Q: What does ML-r2SCAN with HSE06 band edges give for N on O's site in CsOH in Pnma (remark: further charges may be stable)?
A: The (0/−1) charge transition level above the VBM is 3.5 eV.

Q: What does ML-r2SCAN with HSE06 band edges give for an Ag vacancy in Ag1 In1 S4 Zn2 in #121 (remark: further charges may be stable)?
A: The (0/−1) charge transition level above the VBM is 0.2 eV.